Approximate values from a learned model:

At the ML-r2SCAN+rVV10 shifted to the HSE06 gap level, C$_2$H$_6$CaO$_6$ (space group C2/c, no. 15) shows a photon energy hν at the 10 per micron onset of direct absorption of 7.6 eV. According to ML-r2SCAN shifted to the HSE06 gap, Ga1 In1 Li2 Mg2 O12 Te2 (space group P$\bar{1}$, no. 2) has a photon energy hν at the 10 per micron onset of direct absorption of 5.2 eV. At the ML-r2SCAN+rVV10 shifted to the HSE06 gap level, I4 K2 O2 Os1 (space group I4/mmm, no. 139) shows a photon energy hν at the 10 per micron onset of direct absorption of 3.3 eV. At the ML-r2SCAN+rVV10 shifted to the HSE06 gap level, Rb3TlCe2Te6 (space group C2/m) shows a photon energy hν at the 10 per micron onset of direct absorption of 1.4 eV. At the ML-r2SCAN+U shifted to the HSE06 gap level, C$_3$H$_5$N$_9$O$_4$ (space group P2$_1$/m, no. 11) shows a photon energy hν at the 10 per micron onset of direct absorption of 3.6 eV. According to ML-r2SCAN shifted to the HSE06 gap, cesium gadolinium sulfate (space group P2/c, no. 13) has a photon energy hν at the 10 per micron onset of direct absorption of 8.3 eV. According to ML-r2SCAN shifted to the HSE06 gap, TlCaF5 (space group C2/c) has a photon energy hν at the 10 per micron onset of direct absorption of 6.1 eV. According to ML-r2SCAN shifted to the HSE06 gap, C2 Ca2 O9 Sr3 (space group I$\bar{4}$, no. 82) has a photon energy hν at the 10 per micron onset of direct absorption of 7.3 eV. At the ML-r2SCAN shifted to the HSE06 gap level, Co3AlO6 (space group R-3) shows a photon energy hν at the 10 per micron onset of direct absorption of 3.8 eV. At the ML-r2SCAN+rVV10 shifted to the HSE06 gap level, Tb3InS6 (space group Cmc21) shows a photon energy hν at the 10 per micron onset of direct absorption of 3.6 eV. According to ML-r2SCAN+U shifted to the HSE06 gap, Mn1 O6 Sr2 Zr1 (space group Fm$\bar{3}$m, no. 225) has a photon energy hν at the 10 per micron onset of direct absorption of 4.2 eV. At the ML-r2SCAN+rVV10 shifted to the HSE06 gap level, H7 O2 Pb5 Tl1 (space group Iba2, no. 45) shows a photon energy hν at the 10 per micron onset of direct absorption of 2.7 eV. According to ML-r2SCAN shifted to the HSE06 gap, Cl1 Co2 Rb5 S4 (space group I4mm, no. 107) has a photon energy hν at the 10 per micron onset of direct absorption of 3.5 eV. According to ML-r2SCAN shifted to the HSE06 gap+SOC, Ba1 Bi1 F5 (space group C2/c, no. 15) has a photon energy hν at the 10 per micron onset of direct absorption of 5.3 eV. According to ML-r2SCAN+rVV10 shifted to the HSE06 gap, C$_4$H$_{12}$Cl$_4$S$_2$Zr (space group Cc, no. 9) has a photon energy hν at the 10 per micron onset of direct absorption of 4.6 eV. According to ML-r2SCAN+rVV10 shifted to the HSE06 gap, Rb2NpO2Br4 (space group C2/m) has a photon energy hν at the 10 per micron onset of direct absorption of 3.8 eV.